Estimates for ideal, clean interfaces

compound	functional	remark	work of separation [J/m²]
Al₄C₃(0001) covered by hexagonal La(0001)	surrogate r²SCAN+rVV10	this method failed a lab check: work of separation	1.36
RuAl(111) covered by Bi₄Se₃(0001)	surrogate r²SCAN+rVV10	-	2.64